Machine-learning estimates, not calculations

zinc-blende InP (space group F-43m), B_In-P_In complex
functional: ML-HSE06
neutral complex dissociation energy: 0.22 eV

3C-SiC, Pd_Si-K_i complex
functional: surrogate HSE06
binding energy of the +1 complex: 0.37 eV

alpha-quartz SiO2 (space group P3221), substitutional Y on the Si site and the B-on-Si substitution on neighbouring sites
functional: ML-predicted HSE06
binding energy (positive if they attract) (between neutral defects): 1.8 eV

polar orthorhombic HfO2, Sc substituting for Hf adjacent to an interstitial Cr atom
functional: ML-predicted HSE06
defect-pair binding energy for Sc_Hf(-1) + Cr_i(-3) → Sc_Hf–Cr_i(-4): -0.15 eV